Task: estimate the ML-r2SCAN result for Hf6B24Os9W3Au8 in P1.
Answer: bulk modulus K 246 GPa

Task: estimate the ML-r2SCAN+rVV10 result for GaBr2F in C2/m.
Answer: bulk modulus K 15.6 GPa

Task: estimate the ML-r2SCAN+rVV10 result for CeSc6Ge5SbTe14 in Cm.
Answer: bulk modulus K 42.8 GPa

Q: What does ML-r2SCAN give for Sc10V2Zn3Ag6 in P4mm?
A: The bulk modulus K is 83 GPa.